Crystal & Space group & System & Method & Remark & Result \\
\hline
β-Ga$_2$O$_3$($\bar{2}$01) with an Er$_3$Si$_5$ overlayer & - & - & ML-r²SCAN & - & interface energy -4.09 J/m² \\
crystalline Hf$_3$TaN$_4$ on an amorphous Al$_2$O$_3$ substrate, with 4.5 interfacial O atoms per nm² & - & - & ML-r²SCAN & a learned potential made the glass & unrelaxed work of separation 4.70 J/m² \\
orthorhombic MgO (010) surface & Pnma & from the bulk band edges & ML-r2SCAN+rVV10 & - & ionization energy 5.47 eV \\
trigonal CdMgSe$_2$ & P3m1 & vanadium atom occupying a Mg lattice site & ML-HSE & further charges may be stable & transition level above valence band (+1/0) 1.38 eV \\
Fm-3m Pt(110) on I41/a SrMoO4(001) & - & - & ML-r2SCAN+rVV10 & this method failed a lab check & work of separation 0.99 J/m² \\
rhombohedral Pd$_6$Ti$_8$VZn$_5$ & R$\bar{3}$m & - & ML-r²SCAN & - & energy of formation -0.42 eV/atom \\
MoOsIr2 & P2/m & - & ML-r²SCAN & - & bulk modulus 363 GPa \\
amorphous Ge$_{0.32}$Sn$_{0.23}$W$_{0.23}$Zn$_{0.22}$O$_x$ & - & - & ML-r2SCAN+rVV10 & a learned potential made the glass & formation energy -1.84 eV/atom \\
orthorhombic AgCl$_2$Cs$_3$O$_6$PdSe$_2$ & Cmc2$_1$ & - & ML-HSE & - & estimated band gap 3.39 eV \\
monoclinic Na$_2$O$_3$Pt & C2/c & - & ML-r²SCAN & - & mean electron mass 1.85 m_e \\
PbPtI6 & P-31c & - & ML-r2SCAN+rVV10 & - & hole mass 2.14 m_e \\
S5Cr & C2/m & - & ML-r²SCAN & - & energy of formation -0.27 eV/atom \\